Estimated by a model fitted to DFT

We ran surrogate HSE06 on Na on Hf's site next to interstitial vanadium (V, which isn't a vacancy) in monoclinic HfO2 [P21/c] and found that its binding energy of the complex for Na_Hf^{3-} + vanadium_i^{0} → (Na_Hf–vanadium_i)^{3-} (> 0 is attractive) is 0.64 eV.